Machine-learning estimates, not calculations

1. 4H-silicon carbide, P dopant on a C site adjacent to a Sn dopant on a Si site: surrogate HSE06 Eb for P_{C}⁺ + Sn_{Si}⁰ -> (P_{C}–Sn_{Si})⁺ (positive = bound) -0.24 eV
2. alpha-quartz SiO2 [P3221], B on Si's site next to I on O's site: ML-HSE06 Eb for Fermi energy at the valence band edge (positive = bound) 3.1 eV
3. m-hafnium oxide, Y dopant on a Hf site adjacent to an O self-interstitial: estimated HSE06 Eb for Fermi level at the host's own trapped hole's level (positive = bound) 0.57 eV
4. GaAs (gallium arsenide), W dopant on a Ga site adjacent to a vanadium interstitial: estimated HSE06 Eb for Fermi energy at mid-gap (positive = bound) 0.43 eV
5. beta-gallium oxide [C2/m], S dopant on an O site adjacent to a Sb dopant on a Ga site: ML-HSE06 Eb for neutral defects (positive = bound) 0.2 eV
6. wurtzite GaN [P63mc], Mg on Ga's site next to interstitial Co: surrogate HSE06 Eb for Mg_{Ga}⁻ + Co_{i}²⁺ -> (Mg_{Ga}–Co_{i})⁺ (positive = bound) 1.35 eV
7. rhombohedral LaAlO3 [R-3c], F on O's site next to Li on La's site: ML-predicted HSE06 Eb for F_{O}⁺ + Li_{La}²⁻ -> (F_{O}–Li_{La})⁻ (positive = bound) 0.61 eV
8. ZnO (zinc oxide), C dopant on an O site adjacent to a Se dopant on an O site: surrogate HSE06 Eb for Fermi energy at mid-gap (positive = bound) 0.52 eV
9. Si (silicon), Ag on a lattice site adjacent to a Cr interstitial: ML-predicted HSE06 Eb for Fermi energy at the valence band edge (positive = bound) 0.87 eV
10. cubic diamond (carbon), Fe on a lattice site adjacent to a H interstitial: ML-estimated HSE06 Eb for Fe_{C}⁻ + H_{i}⁰ -> (Fe_{C}–H_{i})⁻ (positive = bound) 1.48 eV
11. ordered Hf0.5Zr0.5O2 [Pc], Sc dopant on a Zr site adjacent to an O self-interstitial, ordered alloy structure: ML-predicted HSE06 Eb for Sc_{Zr}⁻ + O_{i}⁰ -> (Sc_{Zr}–O_{i})⁻ (positive = bound) 0.25 eV
12. sapphire (alumina), C dopant on an O site adjacent to a Fe interstitial: ML-estimated HSE06 Eb for C_{O}⁰ + Fe_{i}²⁺ -> (C_{O}–Fe_{i})²⁺ (positive = bound) 2.27 eV
13. Ge (germanium), I on a lattice site adjacent to a C interstitial: surrogate HSE06 Eb for I_{Ge}⁺ + C_{i}⁰ -> (I_{Ge}–C_{i})⁺ (positive = bound) 1.42 eV
14. zinc-blende Si0.5Ge0.5, K dopant on a Ge site adjacent to a K interstitial, ordered alloy structure: estimated HSE06 Eb for K_{Ge}³⁻ + K_{i}⁺ -> (K_{Ge}–K_{i})²⁻ (positive = bound) 1.25 eV
15. InP (indium phosphide), Mn dopant on an In site adjacent to an In monovacancy: ML-predicted HSE06 Eb for Mn_{In}⁻ + V_{In}⁻ -> (Mn_{In}–V_{In})²⁻ (positive = bound) 0.23 eV
16. monoclinic ZrO2 [P21/c], Li on Zr's site next to W on Zr's site: ML-predicted HSE06 Eb for Li_{Zr}³⁻ + W_{Zr}⁰ -> (Li_{Zr}–W_{Zr})³⁻ (positive = bound) 0.17 eV
17. molybdenite (molybdenum disulfide) [P63/mmc], Te dopant on a S site adjacent to a Mo self-interstitial: estimated HSE06 Eb for neutral defects (positive = bound) 0.03 eV
18. rutile (titanium dioxide), Mo dopant on a Ti site adjacent to a W dopant on a Ti site: ML-HSE06 Eb for neutral defects (positive = bound) 0.08 eV
19. bixbyite indium oxide, Si dopant on an In site adjacent to a C interstitial: ML-estimated HSE06 Eb for Si_{In}⁺ + C_{i}⁴⁺ -> (Si_{In}–C_{i})⁵⁺ (positive = bound) 0.14 eV
20. β-Si3N4 [P63/m], Mn on Si's site next to interstitial H: ML-estimated HSE06 Eb for Mn_{Si}²⁻ + H_{i}⁻ -> (Mn_{Si}–H_{i})³⁻ (positive = bound) -0.68 eV